Estimated by a model fitted to DFT

[estimated HSE] bixbyite In2O3, B–Hf complex (B_In–Hf_In): pairing energy for B_In^0 + Hf_In^+1 ⇌ (B_In-Hf_In)^+1 (positive if bound) = 0.18 eV
[surrogate HSE] wurtzite GaN in P63mc, Br–P complex (Br_N–P_Ga) (remark: shallow levels aren't counted): ε(+2/+4) − Ev = 1.53 eV